Surrogate-model predictions

| Crystal | Symmetry | System | Functional | Remark | Result |
|---|---|---|---|---|---|
| wurtzite GaN | - | complex of a single Nb atom replacing Ga and a vacant N site at nearest-neighbour separation | estimated HSE06 | shallow levels aren't counted | position of the +3/+2 level above the VBM 1.21 eV |
| 4H-SiC | - | first-neighbour pair formed by an extra N atom between lattice sites and Cr substituting for Si | surrogate HSE06 | shallow levels aren't counted | energy of the +2/+1 transition above the valence band top 0.09 eV |
| monoclinic ZrO2 | - | Y substituting for Zr in the first coordination shell of C at an interstitial site | ML-HSE06 | shallow levels aren't counted | (0/-1) level measured from the valence band maximum 3.32 eV |
| 2H-WS2 | P63/mmc | Zr on W's site next to interstitial Ni | ML-predicted HSE06 | shallow levels aren't counted | energy of the 0/-1 transition above the valence band top 0.26 eV |
| cubic diamond (C) | - | Ga on C's site next to Pd on C's site | ML-estimated HSE06 | shallow levels aren't counted | transition level above valence band (-1/-2) 4.51 eV |
| Si2N2O | Cmc21 | substitutional Y on the Si sublattice beside a K atom occupying a Si site | ML-HSE06 | shallow levels aren't counted | 0/-1 ionization level above the VBM 1.8 eV |
| hafnon (HfSiO4) | - | nearest-neighbour configuration of S at a site normally held by O and substitutional Si on the Hf site | ML-estimated HSE06 | shallow levels aren't counted | energy of the +4/+2 transition above the valence band top 1.15 eV |
| monoclinic HfO2 | - | defect pair of the Hf vacancy and a vanadium interstitial defect | ML-predicted HSE06 | shallow levels aren't counted | trap level Et − Ev (-2/-3) 4.46 eV |